Estimates for ideal, clean interfaces

With ML-estimated r2SCAN+rVV10, we obtain for W2C (111)/trigonal SiO2 (10-10) (remark: this method failed a lab check: work of separation) an interface separation energy of 2.8 J m⁻².

Calculations on K2PdCl6 (111)/K3P (10-10) with ML-estimated r2SCAN+rVV10 yield an interface separation energy of 1.3 J m⁻².

Calculations on P63/mmc Zr(10-10) on Im-3m Ta(100) with ML-estimated r2SCAN+rVV10 yield an interface separation energy of 4.2 J m⁻².

With ML-estimated r2SCAN+rVV10, we obtain for PtSi (100)/β-Co (100) an interface separation energy of 3.5 J m⁻².

Calculations on PdCoO2 (0001)/BiSe2 (100) with ML-estimated r2SCAN+rVV10 (remark: this method failed a lab check: work of separation) yield an interface separation energy of 3.1 J m⁻².

Calculations on Pm-3m YAg(100) on Fm-3m Cu(111) with ML-estimated r2SCAN+rVV10 yield an interface separation energy of 3 J m⁻².

With ML-estimated r2SCAN+rVV10, we obtain for Mo3Si (100)/AlInN2 (010) [wurtzite (10-10)] (remark: this method failed a lab check: work of separation) an interface separation energy of 2.9 J m⁻².

Calculations on Li3Sb (110)/In4Te3 (010) with ML-estimated r2SCAN+rVV10 yield an interface separation energy of 0.6 J m⁻².

With ML-estimated r2SCAN+rVV10, we obtain for body-centered cubic W (110)/ZnSnO3 (11-20) (remark: this method failed a lab check: work of separation) an interface separation energy of 3.4 J m⁻².

Calculations on TaB (111)/PdSi (011) with ML-estimated r2SCAN+rVV10 yield an interface separation energy of 3.5 J m⁻².

Calculations on NiB (010)/PrCd (110) with ML-estimated r2SCAN+rVV10 yield an interface separation energy of 2.6 J m⁻².

Calculations on MgPd (110)/Ta (100) with ML-estimated r2SCAN+rVV10 yield an interface separation energy of 3.1 J m⁻².